Y4CuPd2Rh (R-3m) was studied in ML-r2SCAN meta-GGA, where its interband ε2 (0.5 eV) equals 49.